# Predictions of a model fitted to DFT for known or invented materials

formula  space group  system  method  E_vac − EF [eV]
BaFe2N2  No. 59  (111) surface  ML-DFT (r2SCAN)  2.7
AcZr3Ge3As8Au  No. 65  (111) surface  ML-r²SCAN+rVV10  4.3